Machine-learning estimates, not calculations

Compound & System & Theory & Remark & Result \\
\hline
4H-SiC & first-neighbour pair formed by the Cl_C substitutional defect and the Au_C substitutional defect & ML-estimated HSE06 & shallow levels aren't counted & transition level for 0/-1 relative to the VBM 2.77 eV \\
monoclinic HfO2 & Ag on Hf's site next to P on O's site & estimated HSE06 & shallow levels aren't counted & position of the +2/0 level above the VBM 2.38 eV \\